{"formula": "film of tetragonal Ta2Ni(110) on orthorhombic CaNb2O6(100)", "xc": "ML-r2SCAN+rVV10 with HSE06 band edges", "remark": "this method failed a lab check", "φ_Bn [eV]": 0.59}
{"formula": "Fm-3m CoSi2(110) on C2/m MgV2O6(001), fit 2", "xc": "ML-r2SCAN+rVV10 with HSE06 band edges", "remark": "this method failed a lab check", "φ_Bn [eV]": 0.72}
{"formula": "Fm-3m Au(100) on R-3m SrCN2(01-12), fit 2", "xc": "ML-r2SCAN+rVV10 with HSE06 band edges", "remark": "this method failed a lab check", "φ_Bn [eV]": 2.92}
{"formula": "film of cubic YMg(100) on tetragonal ZnIn2Te4(100)", "xc": "ML-r2SCAN+rVV10 with HSE06 band edges", "remark": "this method failed a lab check", "φ_Bn [eV]": 0.57}
{"formula": "film of cubic Ag(100) on orthorhombic Ca2Ga2O5(110)", "xc": "ML-r2SCAN+rVV10 with HSE06 band edges", "remark": "this method failed a lab check", "φ_Bn [eV]": 2.09}
{"formula": "film of cubic Pd3Sn(111) on hexagonal Sc2O2S(0001)", "xc": "ML-r2SCAN+rVV10 with HSE06 band edges", "remark": "this method failed a lab check", "φ_Bn [eV]": 1.44}
{"formula": "Fm-3m Ag(100) on Fm-3m SnTe(100), fit 4", "xc": "ML-r2SCAN+rVV10 with HSE06 band edges", "remark": "this method failed a lab check", "φ_Bn [eV]": 0.25}
{"formula": "film of hexagonal Zr2InN(0001) on trigonal CaZn2As2(0001)", "xc": "ML-r2SCAN+rVV10 with HSE06 band edges", "remark": "this method failed a lab check", "φ_Bn [eV]": 0.50}
{"formula": "film of tetragonal Mo3B2(100) on tetragonal InGaSb2(001) [zincblende (100)]", "xc": "ML-r2SCAN+rVV10 with HSE06 band edges", "remark": "this method failed a lab check", "φ_Bn [eV]": 0.11}
{"formula": "film of hexagonal Ti2AlN(0001) on cubic Li2Te(111)", "xc": "ML-r2SCAN+rVV10 with HSE06 band edges", "remark": "this method failed a lab check", "φ_Bn [eV]": 0.23}
{"formula": "Im-3m Mo(110) on Fm-3m Cs2ZrCl6(111)", "xc": "ML-r2SCAN+rVV10 with HSE06 band edges", "remark": "this method failed a lab check", "φ_Bn [eV]": 0.71}
{"formula": "film of cubic Al(111) on tetragonal GeO2(110)", "xc": "ML-r2SCAN+rVV10 with HSE06 band edges", "remark": "this method failed a lab check", "φ_Bn [eV]": 0.28}
{"formula": "film of monoclinic Ta2Se3(10-1) on tetragonal BaHfN2(001)", "xc": "ML-r2SCAN+rVV10 with HSE06 band edges", "remark": "this method failed a lab check", "φ_Bn [eV]": 1.79}
{"formula": "film of tetragonal NbGa3(112) on rhombohedral B6O(01-12)", "xc": "ML-r2SCAN+rVV10 with HSE06 band edges", "remark": "this method failed a lab check", "φ_Bn [eV]": 1.21}
{"formula": "Fm-3m InTe(111) on I-42m NiSi3P4(100)", "xc": "ML-r2SCAN+rVV10 with HSE06 band edges", "remark": "this method failed a lab check", "φ_Bn [eV]": 0.60}
{"formula": "film of cubic InTe(111) on rhombohedral La4Ti3O12(0001)", "xc": "ML-r2SCAN+rVV10 with HSE06 band edges", "remark": "this method failed a lab check", "φ_Bn [eV]": 1.04}
{"formula": "film of cubic TiRu(111) on orthorhombic Rh2O3(100)", "xc": "ML-r2SCAN+rVV10 with HSE06 band edges", "remark": "this method failed a lab check", "φ_Bn [eV]": 0.93}
{"formula": "P42/mnm TaO2(110) on Cmcm CaPtO3(010)", "xc": "ML-r2SCAN+rVV10 with HSE06 band edges", "remark": "this method failed a lab check", "φ_Bn [eV]": 1.20}
{"formula": "film of cubic Au(111) on hexagonal BeO(10-10)", "xc": "ML-r2SCAN+rVV10 with HSE06 band edges", "remark": "this method failed a lab check", "φ_Bn [eV]": 5.58}
{"formula": "Fm-3m Pt(110) on Pnma LaAsTe(001)", "xc": "ML-r2SCAN+rVV10 with HSE06 band edges", "remark": "this method failed a lab check", "φ_Bn [eV]": 0.15}
{"formula": "Pm-3m ZrIr3(110) on R3c ZnSnO3(11-20)", "xc": "ML-r2SCAN+rVV10 with HSE06 band edges", "remark": "this method failed a lab check", "φ_Bn [eV]": 0.13}
{"formula": "film of cubic NdTe(100) on cubic LiF(100)", "xc": "ML-r2SCAN+rVV10 with HSE06 band edges", "remark": "this method failed a lab check; 4f levels left out", "φ_Bn [eV]": 4.95}
{"formula": "film of tetragonal FePd(100) on trigonal La2O2S(0001)", "xc": "ML-r2SCAN+rVV10 with HSE06 band edges", "remark": "this method failed a lab check", "φ_Bn [eV]": 1.07}
{"formula": "film of hexagonal Zr(0001) on hexagonal YSF(0001)", "xc": "ML-r2SCAN+rVV10 with HSE06 band edges", "remark": "this method failed a lab check", "φ_Bn [eV]": 0.44}
{"formula": "film of orthorhombic ZrGe2(001) on tetragonal NdOBr(001)", "xc": "ML-r2SCAN+rVV10 with HSE06 band edges", "remark": "this method failed a lab check; 4f levels left out", "φ_Bn [eV]": 1.66}
{"formula": "film of tetragonal Mn2Au(110) on trigonal CaMg2N2(0001)", "xc": "ML-r2SCAN+rVV10 with HSE06 band edges", "remark": "this method failed a lab check", "φ_Bn [eV]": 2.33}
{"formula": "film of TaN(10-10) (P-6m2) on trigonal SrZn2P2(0001)", "xc": "ML-r2SCAN+rVV10 with HSE06 band edges", "remark": "this method failed a lab check", "φ_Bn [eV]": 1.38}
{"formula": "film of tetragonal TaAs(101) on rhombohedral Sb2Te3(0001)", "xc": "ML-r2SCAN+rVV10 with HSE06 band edges", "remark": "this method failed a lab check", "φ_Bn [eV]": -0.12}
{"formula": "film of cubic HfN(100) on hexagonal Si3N4(0001)", "xc": "ML-r2SCAN+rVV10 with HSE06 band edges", "remark": "this method failed a lab check", "φ_Bn [eV]": 3.55}
{"formula": "film of hexagonal Lu(0001) on rhombohedral Al2O3(01-12)", "xc": "ML-r2SCAN+rVV10 with HSE06 band edges", "remark": "this method failed a lab check", "φ_Bn [eV]": 2.96}
{"formula": "film of cubic TiN(100) on orthorhombic AlInN2(100) [wurtzite (11-20)]", "xc": "ML-r2SCAN+rVV10 with HSE06 band edges", "remark": "this method failed a lab check", "φ_Bn [eV]": 0.41}
{"formula": "P42/mnm TaO2(100) on C2/c SnNb2O6(100)", "xc": "ML-r2SCAN+rVV10 with HSE06 band edges", "remark": "this method failed a lab check", "φ_Bn [eV]": 0.67}